Values estimated by a neural network for possibly hypothetical materials.

According to ML-r2SCAN+U, with HSE06's ε∞, Sr4HfSiO8 (P1, No. 1) has a static dielectric constant of 17.

At the ML-r2SCAN+rVV10 and HSE06 level, Na3YPu2Se6 (C2/m, No. 12) shows a static dielectric constant of 13.

At the ML-DFT-r2SCAN level, magnesium germanium nitride (P-6, No. 174) shows a static dielectric constant of 9.

At the ML-DFT-r2SCAN level, Be2Sn3O8 (P6_3mc, No. 186) shows a static dielectric constant of 10.

At the ML-r2SCANh level, NaYGe2O6 (Pmn21) shows a static dielectric constant of 17.

At the ML-DFT-r2SCAN level, In2LaN3 (Cmc2_1, No. 36) shows a static dielectric constant of 17.

According to ML-r2SCAN+U and HSE06, Bi2FeCrO6 (P21/c) has a static dielectric constant of 71.

At the ML-DFT-r2SCAN level, Ag3Ca2SbO6 (P2_1/c, No. 14) shows a static dielectric constant of 9.